{"formula": "amorphous B67H18N15 at 1.824 g/cm³", "xc": "ML-r2SCAN+rVV10", "remark": "a learned potential made the glass", "formation energy [eV/atom]": -0.17}
{"formula": "Ti–Si–Al–O–N glass (28.4 at.% Ti, 7.4 at.% Si, 3.1 at.% Al, 30.5 at.% O and 30.5 at.% N)", "xc": "ML-r2SCAN+rVV10", "remark": "a learned potential made the glass", "formation energy [eV/atom]": -2.29}
{"formula": "Nb–Si–O glass (22.5 at.% Nb, 7.1 at.% Si and 70.4 at.% O)", "xc": "ML-r2SCAN+rVV10", "remark": "a learned potential made the glass", "formation energy [eV/atom]": -2.85}
{"formula": "AlBC glass (atomic ratio Al:B:C = 5:17:78, density 2.049 g/cm³)", "xc": "ML-r2SCAN+rVV10", "remark": "a learned potential made the glass", "formation energy [eV/atom]": 0.47}